| Compound | Space group | Case | Functional | Result |
|---|---|---|---|---|
| monoclinic Sc₂Sb₄O₁₃ | #15 | - | ML-DFT-r2SCAN | predicted bandgap energy 2.5 eV |
| rhombohedral Cs₃(B₁₂H₁₂)I | #166 | - | ML-DFT-r2SCAN | hole mass 2.8 mₑ |
| orthorhombic TcTe₂ | #58 | Tc–Te antisite pair, charge: 0 | ML-DFT-r2SCAN | formation energy of a close antisite pair 5.1 eV |
| tetragonal RbPa₃O₈ | #139 | (001) facet | ML-DFT-r2SCAN | IP 3.4 eV |